These calculated values have been blurred a little, so none is exact.

System: the titanium nitride (001)/hafnium oxide (1̄11) (baddeleyite type) interface (remark: this method failed a lab check: a work of adhesion's change between two substrates); functional: approximate r2SCAN+rVV10; work of separation: about 1.22 J/m².
Property: work of separation; system: MAX-phase Zr₂InN(0001) deposited on orthorhombic CaNb₂O₄(010) (remark: this method failed a lab check: work of separation); approximate r2SCAN+rVV10 value: 1.04 J/m².
Going by approximate r2SCAN+rVV10, the work of separation for cubic lanthanum antimonide (100) deposited on MAX-phase Zr₂InN(0001) should be 1.8 J/m².
Approximate r2SCAN+rVV10 puts the work of separation for R-3 BiI3(0001) on Pnnm InS(010) at 0.2 J/m².
According to approximate r2SCAN+rVV10, the work of separation for trigonal Ag₂BaS₂(101̄1) deposited on wurtz-stannite Cu₂HgSiSe₄(010) equals 0.63 J/m².
This section concerns Pm-3n V3Sb(100) on Fd-3m SrPd2(100), whose work of separation in approximate r2SCAN+rVV10 is 3.00 J/m².
Here the work of separation for C2/m Ni3Sn4(100) on P42/mnm TaO2(100) is given by approximate r2SCAN+rVV10 as 1.6 J/m².
The approximate r2SCAN+rVV10 value of the work of separation for hexagonal chromium antimonide (101̄1) deposited on cubic rubidium manganese fluoride (100) (remark: this method failed a lab check: work of separation) is about 0.89 J/m².
Turning to the silver(111)/TaN-terminated tantalum nitride (112̄1) (ε-TaN type) interface, the approximate r2SCAN+rVV10 work of separation amounts to about 1.7 J/m².
